Estimates for ideal, clean interfaces

crystal & method & remark & result \\
\hline
Cmcm Nb2B3(010) on Fm-3m BaS(100) & ML-predicted r²SCAN+rVV10 & this method failed a lab check: work of separation & interface separation energy 1.1 J m⁻² \\
orthorhombic AuSn4(110) on top of tetragonal Mo2N(001) & ML-predicted r²SCAN+rVV10 & - & interface separation energy 2.1 J m⁻² \\
D0a Cu3Al(021) on top of cubic SrF2(111) & ML-predicted r²SCAN+rVV10 & this method failed a lab check: work of separation & interface separation energy 0.6 J m⁻² \\
P4/mmm TiAl(001) on Pm-3m NdHg(110) & ML-predicted r²SCAN+rVV10 & - & interface separation energy 2.8 J m⁻² \\
MgCu2-type YPt2(111) on top of α-B6O(0001) & ML-predicted r²SCAN+rVV10 & this method failed a lab check: work of separation & interface separation energy 4.6 J m⁻² \\
cubic CoAl(110) on top of orthorhombic Ca3SiO(001) & ML-predicted r²SCAN+rVV10 & this method failed a lab check: work of separation & interface separation energy 1.4 J m⁻² \\
cubic MnS(100) on top of cubic NaCl(100) & ML-predicted r²SCAN+rVV10 & - & interface separation energy 0.3 J m⁻² \\
orthorhombic CaAg(001) on top of rhombohedral RbTmO2(10-11) & ML-predicted r²SCAN+rVV10 & this method failed a lab check: work of separation & interface separation energy 1 J m⁻² \\
D03 LaMg3(100) on top of cubic YMg(100) & ML-predicted r²SCAN+rVV10 & - & interface separation energy 2.2 J m⁻² \\
K(110) on YPO4(100) (zircon structure) & ML-predicted r²SCAN+rVV10 & this method failed a lab check: a work of adhesion's change between two substrates & work of interfacial separation per unit area 0.6 J m⁻² \\
R-3m KSmS2(0001) on P-3m1 Ge2Sb2Te5(0001) & ML-predicted r²SCAN+rVV10 & - & interface separation energy 0.2 J m⁻² \\
Fm-3m ThN(111) on P-6m2 MoC(11-20) & ML-predicted r²SCAN+rVV10 & - & interface separation energy 3.7 J m⁻² \\
tetragonal CoPt(100) on top of tetragonal YB4(110) & ML-predicted r²SCAN+rVV10 & - & interface separation energy 4.2 J m⁻² \\
Fd-3m LaPt2(111) on P-3m1 Ba5Nb4O15(0001) & ML-predicted r²SCAN+rVV10 & this method failed a lab check: work of separation & interface separation energy 2.1 J m⁻² \\
cubic YNiBi(110) on top of tetragonal HgCdTe2(112) [zincblende (110)] & ML-predicted r²SCAN+rVV10 & - & interface separation energy 1.5 J m⁻² \\
full-Heusler Co2FeAl(111) on top of monoclinic BaBiO3(001) & ML-predicted r²SCAN+rVV10 & this method failed a lab check: work of separation & interface separation energy 2.2 J m⁻² \\